Ta(110) on HfGeO4(112) (scheelite structure) was studied in ML-r2SCAN+rVV10 with HSE06 band edges, where its electron barrier equals 2.14 eV. a Pb(001) coating on MgF2(101) was studied in ML-r2SCAN+rVV10 with HSE06 band edges, where its electron barrier equals 2.70 eV. a Tl(0001) coating on CaF2(111) was studied in ML-r2SCAN+rVV10 with HSE06 band edges, where its electron barrier equals 3.21 eV. a TiN(001) coating on LaOBr(001) was studied in ML-r2SCAN+rVV10 with HSE06 band edges, where its electron barrier equals 0.48 eV.